Crystal, Space group, Theory, Hole mass [mₑ]
Sr3Ca3In2P6, P-1, ML-r2SCAN+rVV10, 0.58
CsNaTe, No. 129, ML-r2SCAN+rVV10, 1.56